Surrogate-model predictions

When Pm-3m HfRu(110) on I4/mmm Na2HgO2(001) is calculated with ML-estimated r²SCAN+rVV10 (remark: this method failed a lab check: work of separation), the work of separation is 1.75 J/m².

When Pd(110) [Fm-3m] deposited on Ni₃Ge(110) [Pm-3m] is calculated with ML-estimated r²SCAN+rVV10, the work of separation is 3.98 J/m².

We ran ML-estimated r²SCAN+rVV10 on SrNb₄O₆(001) [P4/mmm] deposited on WC(10-10) [P-6m2] and found that its work of separation is 2.93 J/m².

When ZrGe(110) [Pnma] deposited on ZrTe(10-10) [P-6m2] is calculated with ML-estimated r²SCAN+rVV10, the work of separation is 1 J/m².

We ran ML-estimated r²SCAN+rVV10 on Pbam Y4C5(100) on P63/mmc GaS(0001) (remark: this method failed a lab check: work of separation) and found that its work of separation is 0.86 J/m².

We ran ML-estimated r²SCAN+rVV10 on InGaAs₂(001) [P-4m2] [zincblende (100)] deposited on MgRh₂O₄(100) [Fd-3m] and found that its work of separation is 2.75 J/m².

When P-4m2 AlInP2(100) [zincblende (110)] on P42/ncm AuBr(001) is calculated with ML-estimated r²SCAN+rVV10, the work of separation is 0.2 J/m².

We ran ML-estimated r²SCAN+rVV10 on C(0001) [P6₃/mmc] deposited on CuGaS₂(101) [I-42d] (remark: this method failed a lab check: work of separation) and found that its work of separation is 0.29 J/m².

When TaNi₃(001) [Pmmn] deposited on GaSe(0001) [P-6m2] is calculated with ML-estimated r²SCAN+rVV10 (remark: this method failed a lab check: work of separation), the work of separation is 1.04 J/m².

We ran ML-estimated r²SCAN+rVV10 on La(001) in contact with Ti-terminated Ti₂AlN(0001) (remark: this method has passed no lab check, and failed one on pairs that react) and found that its work of separation is 2.66 J/m².

When Pt₂Te₃(0001) [R-3m] deposited on LaMg₂(111) [Fd-3m] is calculated with ML-estimated r²SCAN+rVV10, the work of separation is 1.55 J/m².

We ran ML-estimated r²SCAN+rVV10 on Mo₂GaC(0001) [P6₃/mmc] deposited on TiTc(111) [Pm-3m] and found that its work of separation is 5.13 J/m².